# Output of a DFT surrogate for real and hypothetical materials

ML-r2SCAN meta-GGA run on GaAlIrAs2 (R3) finished: intraband plasma frequency = 2.93 eV
ML-r2SCAN+rVV10 run on PtGe2S2 (R-3) finished: intraband plasma frequency = 1.24 eV
ML-r2SCAN meta-GGA run on Ag6ZnGa2 (C2/m) finished: intraband plasma frequency = 7.28 eV
ML-r2SCAN meta-GGA run on Y38Al4Ni18Ag10Sn3 (P4mm) finished: intraband plasma frequency = 2.22 eV
ML-r2SCAN meta-GGA run on HfTi3Sb2 (I4mm) finished: intraband plasma frequency = 2.93 eV
ML-r2SCAN meta-GGA run on Zn2Cu3Ni3Pt4 (P-31m) finished: intraband plasma frequency = 4.69 eV
ML-r2SCAN meta-GGA run on NaV2AgMoWSe6 (P4/nmm) finished: intraband plasma frequency = 1.35 eV
ML-r2SCAN meta-GGA run on VWMoCr (F-43m) finished: intraband plasma frequency = 6.09 eV
ML-r2SCAN meta-GGA run on ScPdIn (P6_3/mmc) finished: intraband plasma frequency = 4.88 eV
ML-r2SCAN+rVV10 run on Rb3CaNpS7 (Cmmm) finished: intraband plasma frequency = 1.07 eV
ML-r2SCAN meta-GGA run on MnPd7As2 (I4/mmm) finished: intraband plasma frequency = 4.20 eV
ML-r2SCAN meta-GGA run on HfTa2CrSi3C (R-3m) finished: intraband plasma frequency = 2.52 eV